Estimated by a model fitted to DFT

surrogate r²SCAN+rVV10 run on tetragonal ZrH2(101)/hexagonal Hf(10-10) junction finished: work per unit area to separate the interface into two free surfaces = 2.7 J/m^2
surrogate r²SCAN+rVV10 run on P6/mmm MgB2(10-11) on R-3m NaRhO2(10-14) (remark: this method failed a lab check: work of separation) finished: work per unit area to separate the interface into two free surfaces = 2.4 J/m^2